None of the values below was calculated or measured; each is a machine-learned estimate of what the named method would yield. Some random noise has been added.

ML-estimated HSE06 | an extra W atom between lattice sites and the As-on-Ge substitution on neighbouring sites in germanium | pairing energy (isolated neutral defects minus neutral pair, positive if bound) | 0.3 eV
For Pt(111) on fluorite-type SrF2(110) with C at a coverage of 0.18 ML trapped beneath the film (remark: not checked against measurements), the relaxed separation work (lower of the values for leaving the impurity on the film or on the substrate) expected from ML-estimated r2SCAN is 0.3 J/m2.
Using ML-estimated r2SCAN, we find that the interfacial work of separation for Fe(110) bonded to Pt-ended delafossite-type PtCoO2(0001) with B at a coverage of 0.17 ML in between (remark: not checked against measurements) is about 5.32 J/m2.
Note that the ML-estimated HSE06 pair binding energy (neutral charge states, negative if unbound) for a defect pair in Al2O3 (R-3c) with the F-on-O substitution next to S at an interstitial site is 3.6 eV.
The short answer is that the ML-estimated r2SCAN segregation energy (dopant energy at the best interface site minus that inside the semiconductor) for an extra O atom between lattice sites where NiSi meets SiGe(110) (remark: an idealized interface) is -2.9 eV.
ML-estimated HSE06 defect-pair binding energy for Co substituting for Ga in the first coordination shell of an interstitial C atom in In0.5Ga0.5As, with In and Ga in alternate (001) planes (the real alloy is mostly random) (remark: all defects neutral): about 1.5 eV.
The value we adopt for the ML-estimated HSE06 neutral-state binding energy of the nearest-neighbour configuration of Fe occupying one Ge site and Be on the Ge sublattice in Ge is 0.48 eV.
Our ML-estimated HSE06 estimate of the binding energy (neutral pair relative to its separate neutral parts, positive if bound) for one Ta atom in place of a host Si atom as a nearest neighbour of the O_i defect in SiGe (F-43m) is 1.74 eV.
According to ML-estimated r2SCAN, the interfacial segregation energy (energy at the preferred interface site, taking the semiconductor interior as zero) for interstitial Pd at the boundary between SiGe(001) and a film of HfGe (remark: an idealized interface) equals about -1.80 eV.
The ML-estimated HSE06 functional places the binding energy (drop in energy from two distant neutral defects to one neutral pair) for Ta occupying one Zr site next to the Li-on-Si substitution in zircon, ZrSiO4 at 5.3 eV.
Within ML-estimated r2SCAN+rVV10, the relaxed work of separation for Al3Sc(111)/B-ended VB2(0001) (aluminium diboride structure) with 0.25 ML of N between film and substrate (remark: this method has passed no lab check, and failed one on pairs that react) comes to 2.87 J/m2.
System: the complex formed when an extra Fe atom between lattice sites joins the vacancy-centred MgV cluster in Ge (Fd-3m); functional: ML-estimated HSE06; incremental binding energy (separate cluster and interstitial minus the combined complex, all neutral): 2.4 eV.
